# Properties predicted by machine learning for possibly hypothetical materials (not first-principles results)

Crystal  Symmetry  System  Method  Remark  Result
SrMg5Bi4  P-3m1  -  ML-r²SCAN+rVV10  -  electron effective mass 0.261 electron masses
Na2SO3  P-3  (11-22) surface  ML-r²SCAN+rVV10  -  ionization energy 5.15 eV
ZnO(0001)/LaGe interface  -  -  ML-r²SCAN with HSE06 band edges  this method failed a lab check  electron barrier -0.62 eV
H-terminated diamond(100)/VPt$_3$ interface  -  -  ML-r²SCAN with HSE06 band edges  this method failed a lab check  electron barrier 4.91 eV